According to ML-HSE06 + SOC, the junction between Si and InxAl1−xAs (x = 0.4375), coherently strained to (001)-oriented Si0.75Ge0.25 (remark: this method failed a lab check) has an electron barrier from the first layer into the second of 0.44 eV.

According to ML-r²SCAN+D3, a-Ge11Sb25Se64 (remark: a learned potential made the glass) has an estimated gap without tail states of 1.61 eV.